Machine-learning estimates (not simulated directly).

Task: estimate the ML-r2SCAN+rVV10 result for monoclinic Ca₄Y₂Sb₂As₉Se₅ (No. 10).
Answer: volume-normalized absorption cross section of a small nanosphere in water (400–700 nm) 12.1 μm²/μm³

Q: What does ML-DFT-r2SCAN give for CaBa3Mg4 (Pm)?
A: The volume-normalized absorption cross section of a small nanosphere in water (400–700 nm) is 36.5 μm²/μm³.

Task: estimate the ML-DFT-r2SCAN result for monoclinic La-Ni-Pt compound La₃NiPt (No. 10).
Answer: volume-normalized absorption cross section of a small nanosphere in water (400–700 nm) 21.1 μm²/μm³

Q: What does ML-DFT-r2SCAN give for hexagonal Mg-Al-V-Zn compound Mg₃AlVZn₂ (No. 176)?
A: The volume-normalized absorption cross section of a small nanosphere in water (400–700 nm) is 10.5 μm²/μm³.

Task: estimate the ML-DFT-r2SCAN result for orthorhombic lanthanum nickel zinc antimonide LaNi₂ZnSb (No. 63).
Answer: volume-normalized absorption cross section of a small nanosphere in water (400–700 nm) 19.9 μm²/μm³

Task: estimate the ML-DFT-r2SCAN result for Y2Ir5Zn5 (Pmmm).
Answer: volume-normalized absorption cross section of a small nanosphere in water (400–700 nm) 19.9 μm²/μm³

Task: estimate the ML-r2SCAN+rVV10 result for cubic U₅Te₅Se₃S₂ (No. 216).
Answer: volume-normalized absorption cross section of a small nanosphere in water (400–700 nm) 10.1 μm²/μm³

Q: What does ML-DFT-r2SCAN give for cubic protactinium copper tin germanide PaCu₂Sn₄Ge₃ (No. 217)?
A: The volume-normalized absorption cross section of a small nanosphere in water (400–700 nm) is 10.3 μm²/μm³.

Q: What does ML-r2SCAN+rVV10 give for monoclinic calcium silver antimonide CaAg₂Sb₂ (No. 11)?
A: The volume-normalized absorption cross section of a small nanosphere in water (400–700 nm) is 12.0 μm²/μm³.

Q: What does ML-DFT-r2SCAN give for trigonal zirconium tantalum tin carbide ZrTaSnC (No. 164)?
A: The volume-normalized absorption cross section of a small nanosphere in water (400–700 nm) is 13.8 μm²/μm³.

Q: What does ML-DFT-r2SCAN give for tetragonal Sc-Ru-Ag compound Sc₅RuAg₄ (No. 123)?
A: The volume-normalized absorption cross section of a small nanosphere in water (400–700 nm) is 23.1 μm²/μm³.

Q: What does ML-DFT-r2SCAN give for hexagonal neodymium tantalum antimonide NdTa₆Sb₆ (No. 191)?
A: The volume-normalized absorption cross section of a small nanosphere in water (400–700 nm) is 12.6 μm²/μm³.

Q: What does ML-DFT-r2SCAN give for tetragonal Hf-Ni-Rh compound HfNiRh₂ (No. 123)?
A: The volume-normalized absorption cross section of a small nanosphere in water (400–700 nm) is 8.48 μm²/μm³.

Q: What does ML-DFT-r2SCAN give for tetragonal Ca-La-Mg-Co compound CaLa₂MgCo (No. 123)?
A: The volume-normalized absorption cross section of a small nanosphere in water (400–700 nm) is 23.8 μm²/μm³.

Task: estimate the ML-DFT-r2SCAN result for hexagonal HfVCAs (No. 186).
Answer: volume-normalized absorption cross section of a small nanosphere in water (400–700 nm) 14.2 μm²/μm³

Task: estimate the ML-DFT-r2SCAN result for cubic Al-In-Fe compound Al₇InFe₁₆ (No. 227).
Answer: volume-normalized absorption cross section of a small nanosphere in water (400–700 nm) 15.9 μm²/μm³

Task: estimate the ML-DFT-r2SCAN result for trigonal Ba-Au-Ni compound Ba₂Au₆Ni (No. 164).
Answer: volume-normalized absorption cross section of a small nanosphere in water (400–700 nm) 22.4 μm²/μm³

Task: estimate the ML-DFT-r2SCAN result for orthorhombic Ir-Pt compound IrPt (No. 63).
Answer: volume-normalized absorption cross section of a small nanosphere in water (400–700 nm) 8.43 μm²/μm³

Task: estimate the ML-DFT-r2SCAN result for Y4LiPS2 (P2/m).
Answer: volume-normalized absorption cross section of a small nanosphere in water (400–700 nm) 25.4 μm²/μm³

Task: estimate the ML-DFT-r2SCAN result for monoclinic Ba₃La₃YMg₃₆Ga₉ (No. 12).
Answer: volume-normalized absorption cross section of a small nanosphere in water (400–700 nm) 13.4 μm²/μm³

Task: estimate the ML-DFT-r2SCAN result for orthorhombic Ba-Sr-Cu-Pd compound BaSr₅CuPd (No. 38).
Answer: volume-normalized absorption cross section of a small nanosphere in water (400–700 nm) 52.6 μm²/μm³

Q: What does ML-DFT-r2SCAN give for V7Ru6B8 (P6/m)?
A: The volume-normalized absorption cross section of a small nanosphere in water (400–700 nm) is 8.94 μm²/μm³.

Task: estimate the ML-DFT-r2SCAN result for hexagonal Ti-Cu-Ba compound TiCuBa (No. 189).
Answer: volume-normalized absorption cross section of a small nanosphere in water (400–700 nm) 20.9 μm²/μm³

Task: estimate the ML-DFT-r2SCAN result for trigonal niobium oxide Nb₆O (No. 162).
Answer: volume-normalized absorption cross section of a small nanosphere in water (400–700 nm) 11.0 μm²/μm³